Crystal & Theory & Remark & CBM of In0.25Al0.6875Ga0.0625P relative to In0.3125Al0.6875As0.625P0.375 [eV] \\
\hline
In0.3125Al0.6875As0.625P0.375/In0.25Al0.6875Ga0.0625P heterojunction, pseudomorphic on In0.0625Al0.9375P(001) & ML-HSE06 + SOC & this method failed a lab check & 0.00 \\